These calculated values have been blurred a little, so none is exact

We ran approximate HSE on a nitrogen substitutional on oxygen paired with a lanthanum substitutional on zirconium (NO–LaZr) in zircon-type ZrSiO4 (remark: La_Zr–N_O(+3) may not be converged; the host may rearrange around La_Zr–N_O(+3); the host may rearrange around N_O(+4)) and found that its binding energy (positive if they attract) (La_Zr(-1) + N_O(+4) → La_Zr–N_O(+3)) is 1.68 eV.

When a calcium substitutional on aluminum paired with a carbon substitutional on aluminum (CaAl–CAl) in corundum (alumina) is calculated with approximate HSE (remark: the host may rearrange around C_Al(-2)), the binding energy (positive if they attract) (C_Al(-2) + Ca_Al(-1) → C_Al–Ca_Al(-3)) is 0.24 eV.

When diffusion of the Ge_Si-V_Si complex in 4H-silicon carbide (P63mc, hexagonal) (2- charge state, unpaired electrons: 2) is calculated with approximate r²SCAN, the migration barrier (within the (0 0 1) plane) is 3.29 eV.

When a fluorine interstitial paired with a lithium substitutional on zinc (F_i–Li_Zn) in monoclinic IGZO (P2/m, monoclinic) (ordered alloy) is calculated with approximate HSE (remark: Li_Zn–F_i(0) can rearrange into a lower defect; Li_Zn–F_i can rearrange into a lower defect), the transition level above valence band (+1/0) is 0.38 eV.

We ran approximate HSE on an oxygen interstitial paired with an oxygen substitutional on nitrogen (O_i–O_N) in β-silicon nitride (remark: the host may rearrange around O_i(-2)) and found that its binding energy (positive if they attract) (O_N(+1) + O_i(-2) → O_N–O_i(-1)) is 3.39 eV.

When H_i diffusion in α-quartz silica (P3221, trigonal) (1- charge state) is calculated with approximate r²SCAN, the migration barrier (along [0 0 1]) is 0.17 eV.

We ran approximate r²SCAN on Co_i diffusion in ordered zinc-blende SiGe (F-43m, cubic) (neutral charge state, unpaired electrons: 1) (remark: The lowest form's or the saddle's largest moves, in the smaller cell and then in HSE06, add up to over 0.8 Å, so HSE06's value is less sure; In HSE06 the form with 3 unpaired electrons is 0.11 eV lower, and its own barrier is 0.89 eV) and found that its migration barrier (in all three dimensions) is 0.09 eV.

When C on N's site next to C on N's site in wurtzite AlN (P63mc) is calculated with approximate HSE (remark: C_N–C_N(+4) may not be converged; C_N–C_N(+3) may not be converged), the transition level below conduction band (+4/+3) is 4.45 eV.

We ran approximate HSE on a vacancy on the selenium sublattice paired with a chlorine substitutional on selenium (VSe–ClSe) in 2H-tungsten diselenide and found that its binding energy (positive if they attract) (Cl_Se(+1) + v_Se(-1) → Cl_Se–v_Se(0)) is 0.33 eV.

When a hydrogen interstitial paired with a tungsten substitutional on hafnium (H_i–W_Hf) in monoclinic HZO (Pc, monoclinic) (ordered alloy) is calculated with approximate HSE (remark: some electrons of W_Hf–H_i(-5) may be the host's own; W_Hf–H_i(-5) may not be converged; the host may rearrange around W_Hf–H_i(-5); some electrons of W_Hf(-6) may be the host's own; W_Hf(-6) may not be converged; the host may rearrange around W_Hf(-6)), the binding energy (positive if they attract) (Fermi level at the conduction band's bottom) is 0.26 eV.

We ran approximate HSE on a lithium substitutional on gallium paired with an aluminum substitutional on gallium (LiGa–AlGa) in β-gallium oxide and found that its binding energy (positive if they attract) (Al_Ga(0) + Li_Ga(+1) → Al_Ga–Li_Ga(+1)) is 0.26 eV.

When interstitial F next to interstitial H in bixbyite In2O3 (Ia-3) is calculated with approximate HSE (remark: F_i can rearrange into a lower defect), the binding energy (positive if they attract) (F_i(0) + H_i(+1) → F_i–H_i(+1)) is 0.35 eV.

When O_i diffusion in zinc-blende ZnS (F-43m, cubic) (2- charge state) is calculated with approximate r²SCAN, the migration barrier (in all three dimensions) is 1.48 eV.

When diffusion of the Bi_Si-V_Si complex in diamond-cubic silicon (Fd-3m, cubic) (1+ charge state) is calculated with approximate r²SCAN (remark: r2SCAN's barrier changed by -0.30 eV from the smaller supercell to the larger, so it may not be converged in the cell's size; In r2SCAN, at the lowest form, the triplet lies only +0.11 eV from the closed shell before it relaxes, and it has a path only in the smaller cell), the migration barrier (in all three dimensions) is 1.8 eV.

We ran approximate HSE on a strontium substitutional on hafnium paired with a calcium substitutional on hafnium (SrHf–CaHf) in m-hafnium oxide (remark: the host may rearrange around Ca_Hf–Sr_Hf(0); the host may rearrange around Ca_Hf(0); the host may rearrange around Sr_Hf(0)) and found that its binding energy (positive if they attract) (between neutral defects) is 0.82 eV.

We ran approximate HSE on a lithium substitutional on gallium paired with an iron substitutional on gallium (LiGa–FeGa) in wurtzite gallium nitride and found that its binding energy (positive if they attract) (Fe_Ga(0) + Li_Ga(-2) → Fe_Ga–Li_Ga(-2)) is -0.19 eV.

When B_i diffusion in rock-salt magnesium oxide (Fm-3m, cubic) (3+ charge state) is calculated with approximate r²SCAN, the migration barrier (in all three dimensions) is 2.59 eV.

We ran approximate HSE on boron at a substitutional site paired with boron at a substitutional site (BC–BC) in cubic carbon (Fd-3m, cubic) and found that its transition level above valence band (0/-1) is 1.33 eV.

We ran approximate HSE on a gallium substitutional on zirconium paired with a chlorine substitutional on oxygen (GaZr–ClO) in monoclinic zirconia (P21/c, monoclinic) (remark: the host may rearrange around Cl_O–Ga_Zr(+4); the host may rearrange around Cl_O(+3); the host may rearrange around Ga_Zr(+2)) and found that its binding energy (positive if they attract) (Fermi level at the host's own trapped hole's level) is 1.8 eV.

We ran approximate r²SCAN on Ta_i diffusion in anatase titanium dioxide (I41/amd, tetragonal) (5+ charge state) (remark: In r2SCAN a form with the displaced host atom further from the guest, or the host further rearranged, lies up to 0.3 eV below the lowest compact form) and found that its migration barrier (in all three dimensions) is 1.99 eV.

When a beryllium substitutional on boron paired with a beryllium substitutional on boron (BeB–BeB) in hexagonal boron nitride is calculated with approximate HSE, the transition level below conduction band (+1/0) is 5.81 eV.

When a hydrogen interstitial paired with a monovacancy (H_i–V_Ge) in diamond-cubic germanium is calculated with approximate HSE, the binding energy (positive if they attract) (Fermi level at mid-gap) is 1.8 eV.

We ran approximate HSE on B on Si's site next to F on O's site in HfSiO4 (I41/amd) and found that its binding energy (positive if they attract) (B_Si(-1) + F_O(+1) → B_Si–F_O(0)) is 1.77 eV.

When Mn_i diffusion in rhombohedral yttrium oxyfluoride (R-3m, rhombohedral) (3+ charge state, unpaired electrons: 4) is calculated with approximate r²SCAN (remark: r2SCAN's barrier changed by +0.32 eV from the smaller supercell to the larger, so it may not be converged in the cell's size; In r2SCAN a form with the displaced host atom further from the guest, or the host further rearranged, lies up to 0.4 eV below the lowest compact form; In r2SCAN the search met a form with two or more host atoms on other elements' sites, 2.9 eV under the path's top; The r2SCAN search in 96 sites also met a path whose top is at only about 2.0 eV; The lowest form's or the saddle's largest moves, in the smaller cell and then in HSE06, add up to over 0.8 Å, so HSE06's value is less sure), the migration barrier (within the (0 0 1) plane) is 2.58 eV.

When Mo_i diffusion in zinc-blende cadmium telluride (F-43m, cubic) (1+ charge state, unpaired electrons: 5) is calculated with approximate HSE, the migration barrier (in all three dimensions) is 0.71 eV.

We ran approximate HSE on a zinc substitutional on tin paired with a niobium substitutional on tin (ZnSn–NbSn) in cassiterite (tin dioxide) and found that its transition level above valence band (0/-1) is 0.39 eV.

We ran approximate r²SCAN on N_i diffusion in zinc-blende aluminum arsenide (F-43m, cubic) (1- charge state) and found that its migration barrier (in all three dimensions) is 1.16 eV.

When He_i diffusion in zinc-blende ZnSe (F-43m, cubic) (neutral charge state) is calculated with approximate HSE, the migration barrier (in all three dimensions) is 0.31 eV.

When C on La's site in hexagonal La2O3 (P-3m1) is calculated with approximate HSE (remark: C_La(-3) can rearrange into a lower defect; C_La can rearrange into a lower defect; the host may rearrange around C_La(-4); the host may rearrange around C_La(-3)), the transition level below conduction band (-3/-4) is 1.2 eV.

We ran approximate HSE on Cu on Zn's site next to Ga on Zn's site in wurtzite ZnO (P63mc) and found that its binding energy (positive if they attract) (between neutral defects) is 0.25 eV.

When a lithium interstitial paired with a nitrogen substitutional on arsenic (Li_i–N_As) in zinc-blende gallium arsenide is calculated with approximate HSE (remark: the host may rearrange around N_As–Li_i(-1)), the binding energy (positive if they attract) (N_As(0) + Li_i(+1) + 2 e⁻ → N_As–Li_i(-1)) is 0.06 eV.